# Surrogate-model predictions for possibly hypothetical materials

Mo$_4$W$_2$Nb$_3$ (No. 164) was studied in ML-DFT (r2SCAN), where its K$_0$ equals 252 GPa.
Ga migration by the vacancy mechanism in Ca3GaAs3 (Pnma) (charge: 3, path: the easiest) was studied in ML-r2SCAN+rVV10 on a learned potential's paths, where its migration energy barrier equals 1.27 eV.